Machine-learning estimates, not calculations

| formula | symmetry | system | method | remark | result |
|---|---|---|---|---|---|
| monoclinic ZrO2 | P2_1/c | Al at the Zr position complexed with Ba at the Zr position | estimated hybrid DFT (HSE06) | - | pair binding energy (energy released on pairing) for neutral defects 1.89 eV |
| 4H-SiC | - | Sb at the Si position complexed with a H interstitial defect | ML-hybrid DFT (HSE06) | - | pair binding energy (energy released on pairing) for p-type limit, EF = Ev -0.39 eV |
| monoclinic HfO2 | P2_1/c | Ta at the Hf position complexed with Ti at the Hf position | ML-hybrid DFT (HSE06) | - | pair binding energy (energy released on pairing) for Ta_Hf¹⁺ + Ti_Hf¹⁺ → (Ta_Hf–Ti_Hf)²⁺ -0.12 eV |
| InP (indium phosphide) | - | Ge at the In position complexed with Na at the In position | ML-estimated hybrid DFT (HSE06) | shallow levels aren't counted | acceptor ionization energy (0/1-) 0.18 eV |
| GaAs (gallium arsenide) | - | Li at the Ga position complexed with Nb at the Ga position | estimated hybrid DFT (HSE06) | - | pair binding energy (energy released on pairing) for Li_Ga²⁻ + Nb_Ga¹⁺ → (Li_Ga–Nb_Ga)¹⁻ 0.7 eV |
| cubic diamond (C) | - | lattice vacancy complexed with a N interstitial defect | ML-predicted hybrid DFT (HSE06) | shallow levels aren't counted | acceptor ionization energy (0/1-) 2.64 eV |
| GaN (gallium nitride) | - | Te at the N position complexed with a N-site vacancy | ML-hybrid DFT (HSE06) | - | pair binding energy (energy released on pairing) for neutral defects 1.76 eV |
| quartz (SiO2) | P3_221 | Ag at the Si position complexed with As at the O position | surrogate hybrid DFT (HSE06) | - | pair binding energy (energy released on pairing) for Ag_Si²⁻ + As_O⁰ → (Ag_Si–As_O)²⁻ 3.15 eV |
| MgO (magnesium oxide) | - | Cl_i diffusion, charge state +3 | estimated DFT (r2SCAN) | - | migration barrier 1.43 eV |
| beta-Ga2O3 | C2/m | Nb at the Ga position complexed with a H interstitial defect | ML-estimated hybrid DFT (HSE06) | shallow levels aren't counted | triple donor level (3+/2+) above Ev 2.5 eV |
| InGaZnO4 | P2/m | Be on In's site next to interstitial O, an ordered alloy | ML-hybrid DFT (HSE06) | - | pair binding energy (energy released on pairing) for Be_In⁰ + O_i⁰ → (Be_In–O_i)⁰ 1.34 eV |
| rutile TiO2 | P4_2/mnm | Re_i diffusion, charge state +4 | surrogate hybrid DFT (HSE06) | - | migration barrier 1.96 eV |